Estimates for ideal, clean interfaces

Crystal, Method, Remark, Work of separation [J/m²]
cubic TmAu (110) on cubic YPt₃ (111), estimated r2SCAN+rVV10, -, 3.34
Fd-3m YNi2(111) on P4/nmm TaMoN(001), estimated r2SCAN+rVV10, -, 2.3
trigonal TiTe₂ (0001) on triclinic Te₃SeO₈ (001), estimated r2SCAN+rVV10, this method failed a lab check: work of separation, 0.19
tetragonal Ta₃B₂ (110) on trigonal BaMg₂As₂ (101̄1), estimated r2SCAN+rVV10, this method failed a lab check: work of separation, 1.85
tetragonal MoO₂ (101) on trigonal Er₂O₂Se (011̄1), estimated r2SCAN+rVV10, this method failed a lab check: work of separation, 1.35
tetragonal TlInTe₂ (110) on cubic SrF₂ (110), estimated r2SCAN+rVV10, -, 0.38
orthorhombic SrNbO₃ (101) on cubic Si (100), estimated r2SCAN+rVV10, this method failed a lab check: work of separation, 2.3
trigonal Ba₅Ta₄O₁₅ (0001) on orthorhombic OsP₂ (010), estimated r2SCAN+rVV10, -, 0.41
I4/mcm TiSb2(101) on I41/amd Sn(101), estimated r2SCAN+rVV10, -, 1.22
hexagonal Ti₃Se₄ (101̄0) on cubic LiTl (110), estimated r2SCAN+rVV10, -, 1.14
orthorhombic Y₃Ge₅ (010) on cubic Nb (110), estimated r2SCAN+rVV10, -, 2.97
InSe (0001) [P6̄m2] on rhombohedral MgAl₂Se₄ (0001), estimated r2SCAN+rVV10, -, 0.25
cubic V (100) on orthorhombic CuSe₂ (001), estimated r2SCAN+rVV10, -, 4.25
cubic Fe₃Al (100) on cubic GaAs (100), estimated r2SCAN+rVV10, this method failed a lab check: work of separation, 2.95
In (101) coating on ZnTiO₃ (101̄4) (ilmenite structure), estimated r2SCAN+rVV10, this method failed a lab check: a work of adhesion's change between two substrates, 0.59
cubic TbAs (100) on tetragonal Mo₂B (001), estimated r2SCAN+rVV10, -, 3.07